ML-r2SCAN+rVV10 predicts that Ta(110) on VB(101) (CrB structure) (remark: this method failed a lab check) has an interfacial work of separation of 5.1 J/m^2. ML-r2SCAN+rVV10 with HSE06 band edges gives Mg(0001)/rhombohedral Al$_2$O$_3$(0001) (remark: this method failed a lab check) a Schottky barrier Φ$_n$ of 3.8 eV. ML-DFT (r2SCAN) predicts that MnPd$_{12}$Au$_5$ (#12) has a ħω_p of 4.4 eV. ML-r2SCAN+rVV10 gives amorphous Ta79Te15W6 oxide (remark: a learned potential made the glass) a density of 7.1 g/cm3. ML-DFT (r2SCAN) predicts that Cr2MnIr6 (C2/m) has an E$_{form}$ of -0.2 eV atom⁻¹. ML-r2SCAN with HSE06 band edges predicts that PdZn on GaN(0001) (remark: this method failed a lab check) has a Schottky barrier Φ$_n$ of 1.2 eV. ML-DFT (r2SCAN) gives SrZrAs (#129) an E$_{form}$ of -1.0 eV atom⁻¹. ML-DFT (r2SCAN) gives amorphous B$_{0.32}$Si$_{0.31}$Y$_{0.31}$Ti$_{0.06}$O$_{1.69}$ (remark: a learned potential made the glass) a static relative permittivity ε$_r$ of 9. ML-DFT (r2SCAN) gives MnNbPbSe$_4$ (#22) a ħω_p of 1.0 eV. ML-r2SCAN+rVV10 with HSE06 band edges predicts that Mg$_2$V$_2$O$_7$(001) with a NaN$_3$(01$\bar{1}$2) overlayer has a valence band discontinuity ΔE$_v$ (positive if higher in NaN$_3$) of 1.6 eV. ML-r2SCAN+rVV10 gives monolayer SnS2 on CoSi2(110) a work per unit area to rigidly separate the interface of 4.1 J/m^2. ML-r2SCAN+rVV10 predicts that the (10$\bar{1}$4) surface plane of Ge$_3$Ir$_2$S$_3$ (#148) has a specific surface energy of 1.5 J/m^2.